{"compound": "Ba2NiWO6", "space_group": "Fm-3m", "system": "O migration by the vacancy mechanism, charge: -2, path: the easiest", "method": "ML-HSE06 on a learned potential's paths", "migration barrier [eV]": 1.43}